Approximate values from a learned model for possibly hypothetical materials (not first-principles results):

CsMoO8S2 (P-3) by ML-r2SCAN+U -> effective mass of holes in the a–b plane 13 m₀
ordered ZnSi4.5Ge1.5Pb8O21 (I4_1md) by ML-r2SCAN+U -> effective mass of holes in the a–b plane 2.5 m₀
Ga2MgS4 (I-4) by ML-r2SCAN+rVV10 -> effective mass of holes in the a–b plane 1.9 m₀
Dion–Jacobson O10RbSr2Ta3 by ML-r²SCAN -> effective mass of holes in the a–b plane 2.2 m₀
Cs6OTe2 (P-3m1) by ML-r2SCAN+rVV10 -> effective mass of holes in the a–b plane 6 m₀
KMoO8Se2 (P-3) by ML-r2SCAN+U -> effective mass of holes in the a–b plane 9 m₀
NaLuOBr2 (P4/nmm) by ML-r2SCAN+rVV10 -> effective mass of holes in the a–b plane 2.1 m₀
CoMgO8Sn3 (R-3m) by ML-r2SCAN+U -> effective mass of holes in the a–b plane 8 m₀